A fitted model's guesses.

* Ru2B3 on β-Ga2O3(100): ML-r2SCAN with HSE06 band edges (remark: this method failed a lab check) n-type barrier height 0.38 eV
* Au3Rh (P63/mmc): ML-DFT-r2SCAN predicted energy band gap 0.00 eV
* β-AlIn0.25Ga0.75O3/β-Al1.25In0.25Ga0.5O3 heterojunction (substrate: β-Al1.5Ga0.5O3(−201)): an ML model of a dielectric-dependent hybrid with spin–orbit coupling (remark: this method failed a lab check) valence-band edge of β-AlIn0.25Ga0.75O3 above that of β-Al1.25In0.25Ga0.5O3 0.07 eV
* Be23PtSe24 (P-1), (10-1) surface: ML-DFT-r2SCAN ionisation energy 5.47 eV
* As3HgMo2Nb6 (211) surface (P4/mmm): ML-DFT-r2SCAN E_vac − EF 4.02 eV
* CGeNV3 (P-3m1): ML-DFT-r2SCAN E_form -0.72 eV atom⁻¹
* CGaLa2Mn (P4/mmm): ML-DFT-r2SCAN E_form -0.39 eV atom⁻¹
* BiInO3 (R3c), point defect V_Bi, in the growth environment that most promotes this defect: ML-r2SCAN with HSE06 band edges (remark: further charges may be stable) defect formation energy at mid-gap 1.10 eV